Rough figures, taken from calculations and perturbed at random

Formula  Space group  System  Method  Remark  Result
α-GaN  -  (C(N) + Cd(Ga)) complex  approximate HSE  -  binding energy (positive if they attract) (C_N(0) + Cd_Ga(-1) → C_N–Cd_Ga(-1)) 0.57 eV
alpha-quartz SiO2  -  (C(Si) + Cu(i)) complex  approximate HSE  C_Si–Cu_i can rearrange into a lower defect  binding energy (positive if they attract) (C_Si(0) + Cu_i(+2) → C_Si–Cu_i(+2)) 1.03 eV
diamond cubic Si  Fd-3m  (Au(Si) + In(Si)) complex  approximate HSE  -  binding energy (positive if they attract) (Au_Si(0) + In_Si(-1) → Au_Si–In_Si(-1)) 0.91 eV
4H-SiC  P63mc  vanadium-on-Si substitution adjacent to a vacancy on the Si sublattice  approximate HSE  vanadium_Si–v_Si can rearrange into a lower defect; v_Si can rearrange into a lower defect  binding energy (positive if they attract) (vanadium_Si(-1) + v_Si(-2) → vanadium_Si–v_Si(-3)) 0.26 eV
polar orthorhombic HfO2  Pca21  (Y(Hf) + V(O)) complex  approximate HSE  -  binding energy (positive if they attract) (Y_Hf(-1) + v_O(-2) → Y_Hf–v_O(-3)) -0.26 eV